Surrogate-model predictions

crystal & space group & system & functional & result \\
\hline
hexagonal La$_{2}$O$_{3}$ & - & complex formed by a carbon-for-lanthanum substitution and the oxygen self-interstitial (C$_\text{La}$–O$_\text{i}$) & ML-predicted HSE & binding energy (positive means attraction) for (C$_\text{La}$–O$_\text{i}$)$^{-1}$ from C$_\text{La}^{+1}$ + O$_\text{i}^{-2}$ 1.36 eV \\
InP & - & complex formed by an antimony-for-indium substitution and a tin-for-indium substitution (Sb$_\text{In}$–Sn$_\text{In}$) & ML-HSE & binding energy (positive means attraction) for neutral defects -0.13 eV \\
zincblende Si$_{0.5}$Ge$_{0.5}$ & - & complex formed by an indium-for-germanium substitution and a zinc-for-germanium substitution (In$_\text{Ge}$–Zn$_\text{Ge}$), alloy with ordered site occupancy & ML-predicted HSE & binding energy (positive means attraction) for neutral defects 0.05 eV \\
4H-SiC & - & complex formed by a lanthanum-for-carbon substitution and the manganese interstitial (La$_\text{C}$–Mn$_\text{i}$) & ML-predicted HSE & binding energy (positive means attraction) for (La$_\text{C}$–Mn$_\text{i}$)$^{+3}$ from La$_\text{C}^{+1}$ + Mn$_\text{i}^{+2}$ 0.69 eV \\
GaAs & - & complex formed by a magnesium-for-gallium substitution and the copper interstitial (Mg$_\text{Ga}$–Cu$_\text{i}$) & ML-estimated HSE & binding energy (positive means attraction) for neutral defects 1.85 eV \\
β-Ga$_{2}$O$_{3}$ & - & complex formed by the copper interstitial and the copper interstitial (Cu$_\text{i}$–Cu$_\text{i}$) & ML-estimated HSE & binding energy (positive means attraction) for (Cu$_\text{i}$–Cu$_\text{i}$)$^{+2}$ from Cu$_\text{i}^{+1}$ + Cu$_\text{i}^{+1}$ -0.02 eV \\
wurtzite ZnO & P63mc & Mg on Zn's site next to Te on O's site & ML-predicted HSE & binding energy (positive means attraction) for Fermi energy at mid-gap -0.11 eV \\
bixbyite In$_{2}$O$_{3}$ & Ia$\bar{3}$, No. 206 & complex formed by a rhenium-for-indium substitution and a zirconium-for-indium substitution (Re$_\text{In}$–Zr$_\text{In}$) & ML-HSE & binding energy (positive means attraction) for (Re$_\text{In}$–Zr$_\text{In}$)$^{+1}$ from Re$_\text{In}^{+1}$ + Zr$_\text{In}^{+1}$ + e⁻ -0.14 eV \\
wurtzite GaN & P63mc & P on N's site next to Se on N's site & estimated HSE & binding energy (positive means attraction) for (P$_\text{N}$–Se$_\text{N}$)$^{+1}$ from P$_\text{N}^{0}$ + Se$_\text{N}^{+1}$ -0.02 eV \\
cubic Y$_{2}$O$_{3}$ & Ia$\bar{3}$, No. 206 & complex formed by an aluminum-for-yttrium substitution and a carbon-for-oxygen substitution (Al$_\text{Y}$–C$_\text{O}$) & surrogate HSE & binding energy (positive means attraction) for (Al$_\text{Y}$–C$_\text{O}$)$^{-2}$ from Al$_\text{Y}^{0}$ + C$_\text{O}^{-2}$ 0.78 eV \\
MgO & - & complex formed by a tin-for-magnesium substitution and the potassium interstitial (Sn$_\text{Mg}$–K$_\text{i}$) & ML-estimated HSE & binding energy (positive means attraction) for Fermi energy at the valence band edge -0.81 eV \\
β-Si$_{3}$N$_{4}$ & - & complex formed by an oxygen-for-nitrogen substitution and a tellurium-for-nitrogen substitution (O$_\text{N}$–Te$_\text{N}$) & estimated HSE & binding energy (positive means attraction) for (O$_\text{N}$–Te$_\text{N}$)$^{0}$ from O$_\text{N}^{-1}$ + Te$_\text{N}^{+1}$ 1.49 eV \\
tetragonal rutile SnO$_{2}$ & - & complex formed by the hydrogen interstitial and the nickel interstitial (H$_\text{i}$–Ni$_\text{i}$) & ML-estimated HSE & binding energy (positive means attraction) for Fermi energy at the conduction band edge 0.35 eV \\
zircon-type HfSiO$_{4}$ & - & complex formed by an indium-for-hafnium substitution and a vacancy on the silicon sublattice (In$_\text{Hf}$–V$_\text{Si}$) & ML-estimated HSE & binding energy (positive means attraction) for Fermi energy at the valence band edge 0.62 eV \\
polar orthorhombic HfO$_{2}$ & Pca2$_{1}$, No. 29 & complex formed by a fluorine-for-oxygen substitution and a sulfur-for-oxygen substitution (F$_\text{O}$–S$_\text{O}$) & ML-HSE & binding energy (positive means attraction) for Fermi energy at mid-gap 0.22 eV \\
2H-WS$_{2}$ & P6$_{3}$/mmc, No. 194 & complex formed by a chlorine-for-sulfur substitution and a strontium-for-tungsten substitution (Cl$_\text{S}$–Sr$_\text{W}$) & surrogate HSE & binding energy (positive means attraction) for (Cl$_\text{S}$–Sr$_\text{W}$)$^{0}$ from Cl$_\text{S}^{+1}$ + Sr$_\text{W}^{-1}$ 1.34 eV \\
cubic Sc$_{2}$O$_{3}$ & Ia$\bar{3}$, No. 206 & complex formed by a vacancy on the scandium sublattice and the iron interstitial (V$_\text{Sc}$–Fe$_\text{i}$) & estimated HSE & binding energy (positive means attraction) for Fermi energy at the conduction band edge 0.81 eV \\
Ge & - & complex formed by a boron substitutional and an iodine substitutional (B$_\text{Ge}$–I$_\text{Ge}$) & ML-predicted HSE & binding energy (positive means attraction) for Fermi energy at the conduction band edge 0.49 eV \\
GaP & - & complex formed by a calcium-for-gallium substitution and a magnesium-for-gallium substitution (Ca$_\text{Ga}$–Mg$_\text{Ga}$) & ML-estimated HSE & binding energy (positive means attraction) for (Ca$_\text{Ga}$–Mg$_\text{Ga}$)$^{-1}$ from Ca$_\text{Ga}^{-1}$ + Mg$_\text{Ga}^{-1}$ + h⁺ 0.01 eV \\
ordered Hf$_{0.5}$Zr$_{0.5}$O$_{2}$ & Pc, No. 7 & complex formed by a barium-for-zirconium substitution and the manganese interstitial (Ba$_\text{Zr}$–Mn$_\text{i}$), alloy with ordered site occupancy & estimated HSE & binding energy (positive means attraction) for (Ba$_\text{Zr}$–Mn$_\text{i}$)$^{-2}$ from Ba$_\text{Zr}^{-2}$ + Mn$_\text{i}^{0}$ 0.34 eV \\
α-quartz SiO$_{2}$ & - & complex formed by an aluminum-for-silicon substitution and a calcium-for-silicon substitution (Al$_\text{Si}$–Ca$_\text{Si}$) & surrogate HSE & binding energy (positive means attraction) for (Al$_\text{Si}$–Ca$_\text{Si}$)$^{0}$ from Al$_\text{Si}^{0}$ + Ca$_\text{Si}^{0}$ 1.92 eV \\
rutile (TiO$_{2}$) & - & complex formed by an yttrium-for-titanium substitution and the manganese interstitial (Y$_\text{Ti}$–Mn$_\text{i}$) & ML-estimated HSE & binding energy (positive means attraction) for (Y$_\text{Ti}$–Mn$_\text{i}$)$^{0}$ from Y$_\text{Ti}^{-1}$ + Mn$_\text{i}^{+1}$ 0.2 eV \\
CdTe & - & complex formed by a bromine-for-tellurium substitution and a titanium-for-cadmium substitution (Br$_\text{Te}$–Ti$_\text{Cd}$) & ML-HSE & binding energy (positive means attraction) for (Br$_\text{Te}$–Ti$_\text{Cd}$)$^{+3}$ from Br$_\text{Te}^{+1}$ + Ti$_\text{Cd}^{+2}$ -0.66 eV \\
wurtzite BeO & - & complex formed by a fluorine-for-oxygen substitution and a magnesium-for-beryllium substitution (F$_\text{O}$–Mg$_\text{Be}$) & ML-estimated HSE & binding energy (positive means attraction) for neutral defects 0.93 eV \\